Properties predicted by machine learning for known or invented materials (not first-principles results).

Compound & Symmetry & Theory & Remark & Theoretical minimum κ$_{L}$ [W/m-K] \\
\hline
ClF$_{9}$H$_{8}$NO$_{2}$ & P-1 & ML-r2SCAN+rVV10 & - & 0.86 \\
Ga$_{3}$La$_{2}$Rh$_{4}$Zn & P-4m2 & ML-r2SCAN meta-GGA & probably metallic, and in good metals electrons carry most of the heat & 0.641 \\
Ti4Rh & I4/m & ML-r2SCAN meta-GGA & probably metallic, and in good metals electrons carry most of the heat & 1.07 \\
Mn4GePtN2 & P4/mmm & ML-r2SCAN meta-GGA & probably metallic, and in good metals electrons carry most of the heat & 1.07 \\
HfTi2Ag2Se8 & F-43m & ML-r2SCAN meta-GGA & probably metallic, and in good metals electrons carry most of the heat & 0.391 \\
AlBe$_{2}$Cu$_{2}$GaPd$_{2}$ & P-4m2 & ML-r2SCAN meta-GGA & probably metallic, and in good metals electrons carry most of the heat & 1.14 \\
AlC$_{2}$Sc$_{4}$Se & P-6m2 & ML-r2SCAN meta-GGA & probably metallic, and in good metals electrons carry most of the heat & 1.33 \\
Ag$_{10}$Ba$_{3}$Pd$_{20}$Sr$_{2}$ & I4/mmm & ML-r2SCAN meta-GGA & probably metallic, and in good metals electrons carry most of the heat & 0.598 \\
LaMg$_{9}$Rh$_{3}$ & C2/m & ML-r2SCAN meta-GGA & probably metallic, and in good metals electrons carry most of the heat & 0.746 \\
Pd$_{7}$Ti & I4/mmm & ML-r2SCAN meta-GGA & probably metallic, and in good metals electrons carry most of the heat & 0.92 \\
Ba$_{5}$N$_{6}$Ti$_{2}$Zr & Pmmm & ML-r2SCAN meta-GGA & probably metallic, and in good metals electrons carry most of the heat & 0.600 \\
Sb$_{3}$Y$_{2}$ & R-3 & ML-r2SCAN meta-GGA & probably metallic, and in good metals electrons carry most of the heat & 0.468 \\
Ge$_{4}$IrNi$_{2}$ & P31m & ML-r2SCAN meta-GGA & probably metallic, and in good metals electrons carry most of the heat & 0.91 \\
MnPt2O6 & P42/mnm & ML-r2SCAN+U & - & 1.48 \\
Ca$_{4}$La$_{6}$O$_{13}$ & Amm2 & ML-r2SCAN meta-GGA & - & 1.03 \\
Ba$_{3}$Co$_{10}$O$_{17}$ & R-3m & ML-r2SCAN+U & - & 1.33 \\
Al$_{3}$AuNiSc$_{3}$ & P-6 & ML-r2SCAN meta-GGA & probably metallic, and in good metals electrons carry most of the heat & 0.96 \\
BaNi2Si2 & I4/mmm & ML-r2SCAN meta-GGA & probably metallic, and in good metals electrons carry most of the heat & 0.738 \\
cesium hexafluorotantalate(V) & C2 & ML-r2SCAN meta-GGA & - & 0.348 \\
CrNbRh$_{6}$ & P-6m2 & ML-r2SCAN meta-GGA & probably metallic, and in good metals electrons carry most of the heat & 1.23 \\
Ag4SnBiSe2 & P-62m & ML-r2SCAN meta-GGA & probably metallic, and in good metals electrons carry most of the heat & 0.384 \\
Ca$_{2}$GeO$_{10}$SiTa$_{2}$ & Pmc2$_{1}$ & ML-r2SCAN meta-GGA & - & 1.21 \\
Se$_{2}$SiSr$_{3}$ & Pmm2 & ML-r2SCAN meta-GGA & - & 0.536 \\
C$_{4}$Ca$_{6}$Ga$_{6}$MoRu$_{6}$ & Pmc2$_{1}$ & ML-r2SCAN meta-GGA & probably metallic, and in good metals electrons carry most of the heat & 0.89 \\
Au$_{8}$FeHf$_{3}$ & R3m & ML-r2SCAN meta-GGA & probably metallic, and in good metals electrons carry most of the heat & 0.562 \\
Ca$_{2}$MnPd$_{2}$ & Immm & ML-r2SCAN meta-GGA & probably metallic, and in good metals electrons carry most of the heat & 0.633 \\
Sc5Bi3 & P63/mcm & ML-r2SCAN+rVV10 & probably metallic, and in good metals electrons carry most of the heat & 0.580 \\
Al$_{2}$Au$_{4}$La$_{3}$ & P6$_{3}$cm & ML-r2SCAN meta-GGA & probably metallic, and in good metals electrons carry most of the heat & 0.435 \\
BaDy$_{2}$MnS$_{5}$ & I4/mcm & ML-r2SCAN meta-GGA & - & 0.670 \\
S$_{3}$Sb$_{3}$SiY$_{8}$ & P6$_{3}$/mmc & ML-r2SCAN+rVV10 & probably metallic, and in good metals electrons carry most of the heat & 0.730 \\
B$_{4}$Cr$_{3}$Cu & Pmm2 & ML-r2SCAN meta-GGA & probably metallic, and in good metals electrons carry most of the heat & 2.60 \\
YCr2Pt2C & P4/mmm & ML-r2SCAN meta-GGA & probably metallic, and in good metals electrons carry most of the heat & 0.96 \\